Neural-network predictions for real and hypothetical materials (not calculations).

ML-r2SCAN+rVV10 run on melt-quenched amorphous niobium aluminum oxide (Nb0.91Al0.09O2.41) (remark: a learned potential made the glass) finished: density ρ = 4.1 g/cm^3
ML-r2SCAN+rVV10 run on AlRb2Sb2As7O2 in C2/m, #12 finished: estimated band-gap energy = 1.2 eV
an ML model of a dielectric-dependent hybrid + spin-orbit coupling run on β-AlInxGa1−xO3 (x = 0.25)/β-Al0.25In0.5Ga1.25O3 heterojunction, (−201) orientation, at the in-plane lattice constant of β-Al0.75Ga1.25O3 (remark: this method failed a lab check) finished: valence-band edge of β-AlIn0.25Ga0.75O3 above that of β-Al0.25In0.5Ga1.25O3 = -0.4 eV
ML-r2SCAN+rVV10 run on MoN(10-10) (P6_3mc)/ThNiSn(110) (F-43m) stack (remark: this method failed a lab check) finished: interfacial work of separation = 2.8 J m-2